Output of a DFT surrogate for materials that may not exist (not calculations).

Calculations on Ba2Ac2Mn4O11 in Cmmm with ML-r²SCAN+U yield a valence-band density-of-states effective mass of 3.12 m_0. Calculations on orthorhombic CaH9KRe in #62 with ML-DFT (r2SCAN) yield a highest magnetic moment on any atom of 0.166 μ_B. With ML-r²SCAN+U, we obtain for monoclinic O3ScV in #15 a vibrational free energy at 298 K of 50 meV per atom. With ML-r²SCAN+rVV10, we obtain for hexagonal Bi16Ca26Ge2Sn3 in #189 a cohesion energy calculated with SO coupling of 3.20 eV per atom.